Estimated by a model fitted to DFT

Formula & Functional & Remark & Interfacial work of separation [J/m^2] \\
\hline
NiAl(110) coating on Zr-ended orthorhombic perovskite-type SrZrO₃(010) & ML-r²SCAN+rVV10 & this method failed a lab check: a work of adhesion's change between two substrates & 1.3 \\
β-WP₂(010)/hexagonal NbSi₂(0001) interface & ML-r²SCAN+rVV10 & - & 2.1 \\
I-43d Cu15Si4(100) on I4/mcm Mo5Si3(100) & ML-r²SCAN+rVV10 & - & 4.1 \\
cubic TaC(100)/orthorhombic BaZnOS(010) interface & ML-r²SCAN+rVV10 & this method failed a lab check: work of separation & 0.7 \\